According to ML-r²SCAN, O12 Sb2 Sn1 Ta2 (space group Immm) has a bulk modulus of 200 GPa.

At the ML-r²SCAN level, Ag2 Co1 Lu2 Ni1 Y1 (space group Cmcm) shows an estimated VBM–CBM gap of 0.0 eV.

At the ML-r²SCAN level, Al8 Cr2 Cu4 Na2 Ti1 (space group R3m) shows an estimated VBM–CBM gap of 0.0 eV.

According to ML-r2SCAN with HSE06 band edges, N on In's site in InN (space group P63mc) (remark: further charges may be stable) has a charge-state transition level (0/−1) referenced to the VBM of 1.2 eV.

At the ML-HSE06+SOC level, Si0.0625Ge0.9375/GaAs0.4375Sb0.5625 on Ge(001) (remark: this method failed a lab check) shows a barrier height for electrons going from Si₀.₀₆₂₅Ge₀.₉₃₇₅ to GaAs₀.₄₃₇₅Sb₀.₅₆₂₅ of 0.2 eV.

According to ML-r²SCAN, Be1 C1 La3 N2 (space group P4/mmm) has an electrical resistivity at 300 K of 50 micro-ohm cm.

At the ML-HSE06 level, Ge1 S4 Te1 (space group P2/m) shows an estimated VBM–CBM gap of 0.6 eV.

At the ML-r2SCAN+rVV10 with HSE06 band edges level, I41/amd YSi2(001) on I-42d ZnSnP2(110) (remark: this method failed a lab check) shows an n-type Schottky barrier of 0.8 eV.

According to ML-r2SCAN+rVV10, Si₆₈P₂₇B₅ glass (2.280 g/cc) (remark: a learned potential made the glass) has a Young's modulus of elasticity of 104 GPa.

According to ML-r2SCAN with HSE06 band edges, Ni incorporated on the Zn sublattice in Li3 O6 Sb1 Zn2 (space group C2/m) (remark: further charges may be stable) has a charge-state transition level (0/−1) referenced to the VBM of 4.5 eV.

At the ML-r2SCAN+rVV10 level, the (001) Au1 Cl6 Np1 surface (space group P-1) shows a VBM depth below vacuum of 7.3 eV.

According to ML-r²SCAN, Ga5C3 (space group P2) has a ΔHf of 0.0 eV/atom.

According to ML-r2SCAN with HSE06's shift, amorphous Zr71Hf21Nb8 oxide (remark: a learned potential made the glass; this method failed a lab check) has an estimated optical gap E_opt from Tauc extrapolation of 4.6 eV.

According to ML-HSE06, CdCN3H6Br3 (space group Cc) has an estimated VBM–CBM gap of 4.5 eV.

At the ML-r²SCAN level, a dilute Ta solute in Sn (space group I4₁/amd) shows an enthalpy of dissolution of the solute from its elemental form of 2.2 eV.

According to ML-r²SCAN, YCuOSe (space group P4/nmm) has a hole mass of 0.9 m₀.

According to ML-HSE06, Al1 Bi1 O3 (space group R3c) has a high-frequency dielectric constant ε∞ of 5.2.

According to ML-r²SCAN, a HfOs/Ge(100) Schottky junction has an interface energy of 1.1 J/m2.

According to an ML model of a dielectric-dependent hybrid+SOC, the junction between LaInO₃ and AgNbO₃, strained to KTaO₃ (001) (remark: this method failed a lab check) has a barrier height for electrons going from LaInO₃ to AgNbO₃ of -2.1 eV.

At the ML-r2SCAN+rVV10 level, Tl4Se3 (space group Pnnm) shows a conduction-band effective mass of 0.24 m₀.

According to ML-r²SCAN, a Ca₅Ge₃/Ge(100) Schottky junction has an interface energy of 0.2 J/m2.

According to ML-r2SCAN+rVV10, 63TiO₂–24Ta₂O₅–13B₂O₃ glass (mol%) (remark: a learned potential made the glass) has a mass per unit volume of 5.2 g/cm³.

According to ML-r²SCAN, Sb₂₂Ge₉Si₄Se₆₅ glass (remark: a learned potential made the glass) has a static dielectric constant of 15.

According to ML-r²SCAN, B4 Mo4 Ru1 (space group C2/m) has a shear modulus of elasticity of 180 GPa.

According to ML-HSE06+SOC, the junction between In₀.₂₅Al₀.₅₆₂₅Ga₀.₁₈₇₅As and Al₀.₂₅Ga₀.₇₅As, strained to AlAs₀.₂₅P₀.₇₅ (001) (remark: this method failed a lab check) has a barrier height for holes going from In₀.₂₅Al₀.₅₆₂₅Ga₀.₁₈₇₅As to Al₀.₂₅Ga₀.₇₅As of -0.1 eV.

According to ML-r²SCAN, the (10-12) Sn3 V2 Zn3 surface (space group P6₃/mcm) has a work function of 4.3 eV.

At the ML-r²SCAN level, Al1 Au6 Cu2 (space group P4₂/mnm) shows a bulk modulus of 153 GPa.

At the ML-HSE06 level, Cs2DyCl5 (space group Pnma) (remark: 4f levels left out) shows an estimated VBM–CBM gap of 6.3 eV.

According to ML-r²SCAN, Cs2 H6 Na1 Y1 (space group C2) has a bulk modulus of 16 GPa.

At the ML-r²SCAN level, Hf2 Mo2 Pt1 V2 Zn2 (space group P-1) shows a bulk modulus of 165 GPa.

At the ML-r2SCAN+rVV10 level, Sr₀.₅₆Al₀.₄₄O₀.₅₇₂N₀.₄₃₂ glass (remark: a learned potential made the glass) shows a mass per unit volume of 4.0 g/cm³.

According to ML-r2SCAN+rVV10, Ir(111) (Fm-3m) on ZnO(10-10) (P6₃mc) (remark: this method failed a lab check) has a work of separation (WoS) of 1.9 J/m2.